Compound	Symmetry	System	Theory	Remark	Result
orthorhombic LaInO3 (100) on top of cubic GaAs (100), fit 2	-	-	ML-r2SCAN+rVV10 with HSE06 band edges	-	hole barrier from LaInO3 into GaAs -2.88 eV
Zr2Zn4CdAg4Se8S3	No. 44	temperature: 300 K	ML-r2SCAN meta-GGA	-	phonon thermal conductivity of the isotopically pure crystal 0.67 W/(m K)
Li2CdSnTe4	No. 121	-	ML-r2SCAN+rVV10	-	shear modulus of elasticity 11.1 GPa
amorphous Co8Fe68W11Zr13	-	-	ML-r2SCAN meta-GGA	a learned potential made the glass	mass per unit volume 9.11 g cm⁻³
cubic PbTiO3 (110) on top of cubic GaSb (110)	-	-	ML-r2SCAN+rVV10 with HSE06 band edges	-	hole barrier from PbTiO3 into GaSb -2.46 eV
P63/mmc Mg(0001) on Fm-3m Cu(100), fit 4	-	-	ML-r2SCAN+rVV10	this method failed a lab check	work of separation per unit area 2.36 J/m^2
Sc2PtN	No. 63	-	ML-r2SCAN meta-GGA	-	plasma frequency 3.85 eV
hexagonal WB2 (0001)/cubic MgAl2O4 (100) stack	-	-	ML-r2SCAN+rVV10 with HSE06 band edges	this method failed a lab check	electron Schottky barrier 2.86 eV
RaSr3Sb2O	No. 107	-	ML-r2SCAN+rVV10	without LO-TO splitting	highest optical phonon frequency at Γ 264 cm-1
Ta3Mg/ZrO2 gate stack, with 7 interfacial O atoms per nm²	-	-	ML-r2SCAN meta-GGA	a learned potential made the glass; this method failed a lab check	effective work function 3.61 eV
ordered Mg0.5Zn0.5Ga3	No. 12	-	ML-r2SCAN meta-GGA	-	plasma frequency 7.91 eV
TiNbO4F	No. 17	-	ML-r2SCAN meta-GGA	-	εs 52.6
BiAlCrO6	No. 12	-	ML-r2SCAN meta-GGA	-	mh* 1.74 m0
(0 0 1)-oriented Ni3Au2HgGe2 surface	No. 69	-	an ML model of the study of adsorption in HSE06 (starting from r2SCAN's structures)	-	ΔE_ads(CO) at the HSE06 level -0.19 eV
cubic MgAl2O4 (110) on top of cubic Ge (110), fit 2	-	-	ML-r2SCAN+rVV10	this method failed a lab check	work of separation per unit area 1.16 J/m^2
(1 1 0)-oriented LaCu8Zn4 surface	No. 139	-	ML-r2SCAN meta-GGA	-	surface formation energy 1.34 J/m^2